Machine-learning estimates, not calculations

compound	theory	remark	work of separation [J/m²]
R-3c LaAlO3(0001) on R-3m B6O(0001)	estimated r²SCAN+rVV10	-	2.6
Cmc21 MoP2(111) deposited on P21/m TiS3(001)	estimated r²SCAN+rVV10	this method failed a lab check: work of separation	0.5
P-6m2 TaN(10-11) on Pnma CaH2(011)	estimated r²SCAN+rVV10	this method failed a lab check: work of separation	2.4
Fm-3m ScSe(100) deposited on C2/m CuAl(001)	estimated r²SCAN+rVV10	-	1.6
Fm-3m Cu(111) deposited on P21/m ZrS3(001)	estimated r²SCAN+rVV10	this method failed a lab check: work of separation	1.2
Im-3m V(111) deposited on Pm-3n Nb3Au(100)	estimated r²SCAN+rVV10	-	4.6
Fm-3m Rb2Se(110) deposited on P63/mmc InGaO3(0001)	estimated r²SCAN+rVV10	-	0.8
Fm-3m KI(100) deposited on Ia-3 Sc2O3(100)	estimated r²SCAN+rVV10	-	0.7